Estimates for ideal, clean interfaces

Q: What does ML-r²SCAN+rVV10 give for Na3As(0001) on top of CaI2(0001)?
A: The work of separation is 0.17 J/m².

Q: What does ML-r²SCAN+rVV10 give for Pt2Si(101) on top of PbBr2(001) (remark: this method failed a lab check: work of separation)?
A: The work of separation is 0.65 J/m².

Task: estimate the ML-r²SCAN+rVV10 result for Fm-3m Cu(110) on Fm-3m Ca(111).
Answer: work of separation 2.43 J/m²

Q: What does ML-r²SCAN+rVV10 give for PdCoO2(01-12) on top of CaMg2Bi2(0001) (remark: this method failed a lab check: work of separation)?
A: The work of separation is 1.4 J/m².

Task: estimate the ML-r²SCAN+rVV10 result for Nb(111) on top of hexagonal Co(0001).
Answer: work of separation 4.07 J/m²

Task: estimate the ML-r²SCAN+rVV10 result for YP(100) on top of rhombohedral InSe(0001) (remark: this method failed a lab check: work of separation).
Answer: work of separation 0.38 J/m²

Task: estimate the ML-r²SCAN+rVV10 result for HfSiS(001) on top of YGa2(11-20).
Answer: work of separation 0.75 J/m²

Q: What does ML-r²SCAN+rVV10 give for Hf(0001) on top of CdSnP2(110) (remark: this method failed a lab check: work of separation)?
A: The work of separation is 2.87 J/m².

Task: estimate the ML-r²SCAN+rVV10 result for Ag(111) on YAlO3(001) (orthorhombic perovskite structure) (remark: this method failed a lab check: a work of adhesion's change between two substrates).
Answer: work of separation 0.85 J/m²

Q: What does ML-r²SCAN+rVV10 give for NbSe2(0001) on top of BiOI(001) (remark: this method failed a lab check: work of separation)?
A: The work of separation is 0.24 J/m².

Task: estimate the ML-r²SCAN+rVV10 result for Pnnm RuSb2(010) on P-3m1 CaMg2Sb2(0001).
Answer: work of separation 0.63 J/m²

Q: What does ML-r²SCAN+rVV10 give for Fe4N(111) on top of ZrB2(0001)?
A: The work of separation is 5.52 J/m².

Q: What does ML-r²SCAN+rVV10 give for SrBiO3(010) on top of BAs(110)?
A: The work of separation is 2.33 J/m².

Task: estimate the ML-r²SCAN+rVV10 result for P63/mmc Pm(0001) on Fd-3m Ge(110) (remark: this method failed a lab check: work of separation).
Answer: work of separation 2.64 J/m²

Q: What does ML-r²SCAN+rVV10 give for Ni3Se2(10-11) on top of BaNbO3(100)?
A: The work of separation is 1.43 J/m².

Q: What does ML-r²SCAN+rVV10 give for TiGe2(010) on top of ZrB2(0001)?
A: The work of separation is 3.77 J/m².

Task: estimate the ML-r²SCAN+rVV10 result for Na(100) on top of V3B2(100).
Answer: work of separation 1.53 J/m²

Task: estimate the ML-r²SCAN+rVV10 result for I222 Ag2BaSnS4(001) on R-3m RbLaS2(0001).
Answer: work of separation 0.24 J/m²

Task: estimate the ML-r²SCAN+rVV10 result for VIr3(100) on top of KNdS2(10-14) (remark: this method failed a lab check: work of separation).
Answer: work of separation 1.81 J/m²

Q: What does ML-r²SCAN+rVV10 give for In(001) on top of Ti9Se2(010)?
A: The work of separation is 1.91 J/m².

Task: estimate the ML-r²SCAN+rVV10 result for LaOF(101) on top of La2O2Se(0001).
Answer: work of separation 1.77 J/m²

Task: estimate the ML-r²SCAN+rVV10 result for CaZrO3(100) on top of BiOCl(001).
Answer: work of separation 0.44 J/m²

Q: What does ML-r²SCAN+rVV10 give for SrPd2(111) on top of GaF3(0001) (remark: this method failed a lab check: work of separation)?
A: The work of separation is 1.66 J/m².

Q: What does ML-r²SCAN+rVV10 give for HfN(100) on top of SmSF(001) (remark: this method failed a lab check: work of separation)?
A: The work of separation is 1.77 J/m².

Task: estimate the ML-r²SCAN+rVV10 result for Au(111) on top of BaF2(111) (remark: this method failed a lab check: work of separation).
Answer: work of separation 0.47 J/m²

Task: estimate the ML-r²SCAN+rVV10 result for Co2MnGa(110) on top of RbF(100) (remark: this method failed a lab check: work of separation).
Answer: work of separation 0.5 J/m²

Q: What does ML-r²SCAN+rVV10 give for Pm-3m TmAu(111) on P-3m1 La2O3(0001) (remark: this method failed a lab check: work of separation)?
A: The work of separation is 1.4 J/m².

Q: What does ML-r²SCAN+rVV10 give for Mo3Ga(111) on top of Tc(0001)?
A: The work of separation is 5.07 J/m².

Task: estimate the ML-r²SCAN+rVV10 result for Ti(10-10) on top of Er(0001).
Answer: work of separation 3.14 J/m²

Q: What does ML-r²SCAN+rVV10 give for Sn(100) on top of Zn(0001)?
A: The work of separation is 0.94 J/m².

Task: estimate the ML-r²SCAN+rVV10 result for ZrPtGe(100) on top of PtS(110) (remark: this method failed a lab check: work of separation).
Answer: work of separation 3.91 J/m²

Task: estimate the ML-r²SCAN+rVV10 result for Pnnm Zr2Se(100) on F-43m BeSe(110) (remark: this method failed a lab check: work of separation).
Answer: work of separation 1.1 J/m²